Approximate values from a learned model for possibly hypothetical materials (not first-principles results).

ML-hybrid DFT (HSE06) run on amorphous aluminum silicon titanium oxide (Al₀.₅₄Si₀.₄Ti₀.₀₆O₁.₇₃) (remark: a learned potential made the glass) finished: estimated band gap E_g including band-tail states = 4.61 eV
ML-hybrid DFT (HSE06) run on amorphous As51Si17Te21S11 (remark: a learned potential made the glass) finished: estimated bandgap without tail states = 1.76 eV
ML-DFT (r2SCAN) run on amorphous silicon lanthanum tantalum oxide (Si₀.₇₉La₀.₁₈Ta₀.₀₃O₁.₉₂₅) (remark: a learned potential made the glass) finished: estimated band gap E_g including band-tail states = 4.45 eV
ML-DFT (r2SCAN) run on a-TeLaON (25.4 at.% Te, 14.3 at.% La, 36.2 at.% O and 24.1 at.% N) (remark: a learned potential made the glass) finished: estimated band gap E_g including band-tail states = 2.02 eV
ML-hybrid DFT (HSE06) run on (TiO2)0.534(Ta2O5)0.149(SiO2)0.224(Al2O3)0.093 glass (remark: a learned potential made the glass) finished: estimated band gap E_g including band-tail states = 4.27 eV
ML-hybrid DFT (HSE06) run on amorphous silicon aluminum lanthanum oxide (Si₀.₇₅Al₀.₁₇La₀.₀₈O₁.₈₇₅) (remark: a learned potential made the glass) finished: estimated band gap E_g including band-tail states = 5.79 eV
ML-r2SCAN+D3 run on amorphous Si14S58Se28 (remark: a learned potential made the glass) finished: estimated bandgap without tail states = 2.23 eV
ML-r2SCAN+D3 run on a-Te-Ge-Si-S-Se (15 at.% Ge, 13 at.% Si, 6 at.% S and 4 at.% Se, balance Te) (remark: a learned potential made the glass) finished: estimated bandgap without tail states = 1.11 eV
ML-hybrid DFT (HSE06) run on a-Se-As-Si (34 at.% As and 20 at.% Si, balance Se) (remark: a learned potential made the glass) finished: estimated bandgap without tail states = 2.40 eV
ML-DFT (r2SCAN) run on amorphous Ge68La32 oxynitride with 21% N (remark: a learned potential made the glass) finished: estimated band gap E_g including band-tail states = 3.06 eV
ML-r2SCAN+D3 run on a-S-As-Ge-Ga-Se (27 at.% As, 15 at.% Ge, 12 at.% Ga and 12 at.% Se, balance S) (remark: a learned potential made the glass) finished: estimated bandgap without tail states = 1.70 eV
ML-DFT (r2SCAN) run on a-SiMgON (21.9 at.% Si, 20.3 at.% Mg, 45.1 at.% O and 12.7 at.% N) (remark: a learned potential made the glass) finished: estimated band gap E_g including band-tail states = 3.39 eV
ML-DFT (r2SCAN) run on amorphous Sb97Sr3 oxynitride with 13% N (remark: a learned potential made the glass) finished: estimated band gap E_g including band-tail states = 2.23 eV
ML-r2SCAN+D3 run on a-As-Se-S-Ga (31 at.% Se, 20 at.% S and 7 at.% Ga, balance As) (remark: a learned potential made the glass) finished: estimated bandgap without tail states = 1.63 eV
ML-hybrid DFT (HSE06) run on a-As-Ge-Si (15 at.% Ge and 13 at.% Si, balance As) (remark: a learned potential made the glass) finished: estimated bandgap without tail states = 1.77 eV
ML-hybrid DFT (HSE06) run on amorphous Al74Te19La7 oxide (remark: a learned potential made the glass) finished: estimated band gap E_g including band-tail states = 4.51 eV
ML-DFT (r2SCAN) run on a-GaAlLaON (17.6 at.% Ga, 15.4 at.% Al, 11 at.% La, 36.4 at.% O and 19.6 at.% N) (remark: a learned potential made the glass) finished: estimated band gap E_g including band-tail states = 2.69 eV
ML-DFT (r2SCAN) run on a-SiLaON (29.1 at.% Si, 8.7 at.% La, 44.2 at.% O and 18 at.% N) (remark: a learned potential made the glass) finished: estimated band gap E_g including band-tail states = 3.40 eV
ML-hybrid DFT (HSE06) run on amorphous As58Al36Y6 oxynitride with 12% N (remark: a learned potential made the glass) finished: estimated band gap E_g including band-tail states = 4.08 eV
ML-r2SCAN+D3 run on a-S-Te-Ge-Ga (30 at.% Te, 21 at.% Ge and 14 at.% Ga, balance S) (remark: a learned potential made the glass) finished: estimated bandgap without tail states = 1.32 eV
ML-r2SCAN+D3 run on a-Se-Ge-Si-Ga (23 at.% Ge, 7 at.% Si and 5 at.% Ga, balance Se) (remark: a learned potential made the glass) finished: estimated bandgap without tail states = 1.71 eV
ML-hybrid DFT (HSE06) run on a-Ge-Se-Ga-Te (22 at.% Se, 14 at.% Ga and 4 at.% Te, balance Ge) (remark: a learned potential made the glass) finished: estimated bandgap without tail states = 1.65 eV
ML-DFT (r2SCAN) run on a-YSiON (20.3 at.% Y, 20.3 at.% Si, 36.2 at.% O and 23.2 at.% N) (remark: a learned potential made the glass) finished: estimated band gap E_g including band-tail states = 3.38 eV
ML-hybrid DFT (HSE06) run on amorphous Se71Y29 oxynitride with 16% N (remark: a learned potential made the glass) finished: estimated band gap E_g including band-tail states = 3.82 eV